# Properties predicted by machine learning for possibly hypothetical materials

Formula, Space group, Theory, Drude plasma energy ħΩ_p [eV]
Hf₂Ni₅Cu₂, I4mm, ML-r2SCAN, 3.27
Fe₂Cu₉Zn, P4/mmm, ML-r2SCAN, 4.99
SrZrZnAu₃, P4̄2m, ML-r2SCAN, 3.49
Rh₂CoIr₅, Amm2, ML-r2SCAN, 4.30
CaLa3Al6Ni7, P-3m1, ML-r2SCAN, 3.40
BeZn2Te10S5, I4/mmm, ML-r2SCAN+rVV10, 4.05
Ca₆Y₂Zn₇Ga₂₁Ag₄, Cm, ML-r2SCAN, 3.53
Mg2Ga4Si4NiRu, Pmma, ML-r2SCAN, 3.95
Pt₂WAl, P4/mmm, ML-r2SCAN, 5.41
Hf₄InC₂, Cmcm, ML-r2SCAN, 3.53
Cu₂SiBi₃W₂, Pbam, ML-r2SCAN, 3.39
WMn₄Al, F4̄3m, ML-r2SCAN, 2.56